Surrogate-model predictions (not simulated directly):

InCr3B4O12 [R32] by ML-r2SCAN+U (remark: without LO-TO splitting) => ω_max(Γ) 1316 1/cm
PtS2 (0001) on a CdZnTe2 (100) [zincblende (110)] substrate, fit 2 by ML-r2SCAN+rVV10 with HSE06 band edges => VBO (PtS2 − CdZnTe2) -0.47 eV
V3Pd on InGaP2(110) by ML-r2SCAN => specific interfacial energy 0.17 J/m²
SrIn2Te2Pd2(010) slab [Imm2] by ML-r2SCAN+rVV10 => WF 4.24 eV
Tl3Am4RbCs8I24 [I4/mmm] by ML-r2SCAN+rVV10 => mh 2.95 m₀
Sc4Mo12Rh2Au9 [Pban] by ML-r2SCAN => enthalpy of formation -0.25 eV per atom
MnCd2PdO4 [Cm] by ML-r2SCAN+U => estimated bandgap 0.05 eV
amorphous Se-Ge-Te (18 at.% Ge and 16 at.% Te, balance Se) by an ML model of a learned potential => ρ 4.32 g/cm³
crystalline Mo3WN4 on Al2O3 by ML-r2SCAN (remark: a learned potential made the glass) => work of separation with slabs frozen at the interface geometry 1.68 J/m²
amorphous silicon yttrium boron oxide (Y/(Si+Y+B) = 0.18, B/(Si+Y+B) = 0.11) by ML-r2SCAN+rVV10 (remark: a learned potential made the glass) => elastic modulus (E) 65 GPa
NpRb2Sb2Se6 [C2/c] by ML-r2SCAN+rVV10 => enthalpy of formation -1.04 eV per atom
crystalline V3YN4 on amorphous ZrO2 with 2 O/nm² between them by ML-r2SCAN (remark: a learned potential made the glass) => work of separation with slabs frozen at the interface geometry 3.35 J/m²